{"compound": "Pt₃Si deposited on CdS (101̄0)", "method": "ML-r2SCAN with HSE06 band edges", "remark": "this method failed a lab check", "n-type barrier height [eV]": 0.45}
{"compound": "HfRh₃ deposited on Si (110)", "method": "ML-r2SCAN with HSE06 band edges", "remark": "this method failed a lab check", "n-type barrier height [eV]": 0.60}
{"compound": "Zr₂Cu deposited on β-Ga₂O₃ (100)", "method": "ML-r2SCAN with HSE06 band edges", "remark": "this method failed a lab check", "n-type barrier height [eV]": 0.10}
{"compound": "NiAl deposited on SiGe (100)", "method": "ML-r2SCAN with HSE06 band edges", "remark": "this method failed a lab check", "n-type barrier height [eV]": 0.64}
{"compound": "VB₂ deposited on GaAs (110)", "method": "ML-r2SCAN with HSE06 band edges", "remark": "this method failed a lab check", "n-type barrier height [eV]": 0.46}
{"compound": "ErZn₁₂ deposited on AlGaN₂ (0001̄)", "method": "ML-r2SCAN with HSE06 band edges", "remark": "this method failed a lab check; 4f levels left out", "n-type barrier height [eV]": 2.23}
{"compound": "Sc3In on InP(001)", "method": "ML-r2SCAN with HSE06 band edges", "remark": "this method failed a lab check", "n-type barrier height [eV]": 0.09}
{"compound": "BeCu deposited on Si (110), with Sc segregation", "method": "ML-r2SCAN with HSE06 band edges", "remark": "this method failed a lab check", "n-type barrier height [eV]": 0.37}